Formula; Symmetry; Method; Remark; Result
monoclinic NiPbO6; Pc, #7; ML-r²SCAN+U; -; magnetisation μ0M 0.003 T
orthorhombic ScBeF5; Immm, #71; ML-r2SCAN; -; Poisson ratio 0.306
triclinic BaTl2GeTeS3; P1, #1; ML-r²SCAN shifted to the HSE06 gap; -; birefringence Δn at long wavelengths 0.210
glassy 67Nb2O5-33Y2O3 (mol%); -; ML-r²SCAN with HSE06's shift; "a learned potential made the glass; this method failed a lab check"; refractive index at a wavelength of 633 nm 2.120